ML-r2SCAN+rVV10 gives Rb2CeBr4F2 in C2/m a hole mass of 2.28 mₑ.
ML-r2SCAN with HSE06 band edges gives a P-on-Si substitution (P_Si) in monoclinic Al4SiO8 in C2/m, #12 (remark: further charges may be stable) a (1+/0) level relative to the valence band maximum of 4.93 eV.
ML-r2SCAN+U predicts that triclinic Cr7Ca8InF40 in P-1, #2 has a predicted band-gap energy of 3.51 eV.
ML-DFT-r2SCAN predicts that rhombohedral Ir9Ca2La in R-3m, #166 has a ΔHf of -0.45 eV/atom.
ML-DFT-r2SCAN predicts that largely disordered Zn3Pt/amorphous Al2O3 (remark: a learned potential made the glass) has a W_sep (unrelaxed) of 1.27 J m-2.
ML-DFT-r2SCAN predicts that a dilute As solute in Ag in Fm-3m has a solution enthalpy referenced to the pure solute element of 0.39 eV.
ML-DFT-r2SCAN predicts that monoclinic SnMgY2O6 in P21/c, #14 has a static k value of 17.0.
ML-r2SCAN+rVV10 gives monoclinic TaON(100) on top of tetragonal SnO2(101) (remark: this method failed a lab check) a W_sep of 3.05 J m-2.
ML-DFT-r2SCAN predicts that Ir2CuC in R-3m has a ΔHf of 0.18 eV/atom.
ML-r2SCAN+U+rVV10 predicts that Tl4MnCl6 in P4/mnc has a predicted band-gap energy of 3.17 eV.
ML-r2SCAN+rVV10 with HSE06 band edges predicts that the rhombohedral IrF3(0001)/rhombohedral SnSb2Te4(0001) heterojunction has a valence band offset Ev(film) − Ev(substrate) of -0.81 eV.
ML-DFT-r2SCAN gives Ge23S47Te30 glass (remark: a learned potential made the glass) a static k value of 10.7.